Machine-learning estimates, not calculations

Calculations on Mg on Ga's site next to interstitial Cl in wurtzite GaN [P63mc] with surrogate HSE06 yield an E_bind (energy cost of separating the pair) for (Mg_Ga-Clᵢ)[2−] from Mg_Ga[−] + Clᵢ[−] of 0.17 eV. With ML-predicted HSE06, we obtain for the (Si_Zn–Cuᵢ) defect complex in zinc-blende ZnTe an E_bind (energy cost of separating the pair) for neutral defects of 0.82 eV. Calculations on the (Ba_Si–N_O) defect complex in hafnon (hafnium silicate) with surrogate HSE06 yield an E_bind (energy cost of separating the pair) for (Ba_Si-N_O)[3+] from Ba_Si[+] + N_O[2+] of 4.3 eV. Calculations on the (Ta_B–Bᵢ) defect complex in hexagonal boron nitride with ML-predicted HSE06 yield an E_bind (energy cost of separating the pair) for (Ta_B-Bᵢ)[3+] from Ta_B[2+] + Bᵢ[+] of -0.89 eV. Calculations on the (Hf_In–V_In) defect complex in bixbyite indium oxide [Ia3̄, No. 206] with estimated HSE06 yield an E_bind (energy cost of separating the pair) for n-type limit, EF = Ec of 1.51 eV. With ML-predicted HSE06, we obtain for the (Crᵢ–Oᵢ) defect complex in zinc-blende Si₀.₅Ge₀.₅ (modeled as an ordered alloy) an E_bind (energy cost of separating the pair) for (Crᵢ-Oᵢ)[2+] from Crᵢ[2+] + Oᵢ[0] of 0.53 eV. Calculations on Ge on Y's site next to S on O's site in cubic Y2O3 [Ia-3] with ML-estimated HSE06 yield an E_bind (energy cost of separating the pair) for (Ge_Y-S_O)[3+] from Ge_Y[+] + S_O[2+] of 1.07 eV. With ML-estimated HSE06, we obtain for the (Al_N–Liᵢ) defect complex in wurtzite aluminum nitride an E_bind (energy cost of separating the pair) for (Al_N-Liᵢ)[−] from Al_N[2−] + Liᵢ[+] of 1.96 eV. Calculations on the (B_Hf–Hᵢ) defect complex in ordered Hf₀.₅Zr₀.₅O₂ [Pc, No. 7] (modeled as an ordered alloy) with ML-HSE06 yield an E_bind (energy cost of separating the pair) for EF = Ev + Eg/2 of 1.3 eV. Calculations on the (Cl_C–F_C) defect complex in 4H-silicon carbide [P6₃mc, No. 186] with surrogate HSE06 yield an E_bind (energy cost of separating the pair) for (Cl_C-F_C)[4+] from Cl_C[3+] + F_C[+] of -0.14 eV. Calculations on the (B_Sn–Sr_Sn) defect complex in tetragonal rutile tin dioxide with ML-predicted HSE06 yield an E_bind (energy cost of separating the pair) for (B_Sn-Sr_Sn)[3−] from B_Sn[−] + Sr_Sn[2−] of -0.02 eV. Calculations on Li on Al's site next to a vacancy of Al in α-Al2O3 [R-3c] with ML-estimated HSE06 yield an E_bind (energy cost of separating the pair) for (Li_Al-V_Al)[+] from Li_Al[0] + V_Al[+] of 1.42 eV.